Estimates, from a fitted model

For each compound: ML-estimated static dielectric constant; ML-estimated hardness [GPa]
CsNb₅O₁₃ is 44 6.7
In₂MgO₆Ti is 20 8.7
Li₂EuGeO₄ is 10 5.6
BeAlGeHO₅ is 7.1 10.9
SrAsNO₂ is 10 3.76
TmTaTiO₆ is 26 7.7
Ca₃PbO₄ is 28 5.2
Er0.71Lu0.29N is 44 15.8
TmCr2O4 (R-3m) is 14 12.7
Ba2TbTaP2O11 is 12 5.6
AgSi2(AsO4)3 is 7.1 7.0
GdCoO₃ is 18 11.2
LiSi₀.₉₆Ge₀.₀₄AlO₄ is 5.6 8.1
MgTa4O11 is 30 10.2
Ba4Sn2PdO10 is 16 7.0
Cs₆Tb₄Sc₃I₉Br₁₈ is 7.0 0.78
Pr₂Se₂O₇ is 13 3.79
Al₂SnBi₆Se₁₄ is 55 1.46
Sm(HSe)₃ is 12 1.59
Sr₂YbNbCe₀.₀₁₅₃Ho₀.₀₀₂₇O₆.₀₃₆ is 29 8.2
K3Bi2Cl9 is 13 0.52
Be₀.₅Zn₀.₅O is 8 8.7
Ca₆PrAlGe₃S₁₅ is 13 3.57
Ba₅Ta₂V₂O₁₅ is 17 5.3
LaCo₆O₇Cl is 13 6.8
GdSnO₃ is 17 7.2
Ca2Ti2ZnO7 is 64 7.7
AgV₂O₅ is 17 5.0
ClLuO₈RuW is 10 5.1
Li₃TaS₄ is 6.8 1.81
Pr₀.₂Nd₀.₈Ta₃O₉ is 41 9.6
BaC3O9Ti (P-6c2) is 11 4.32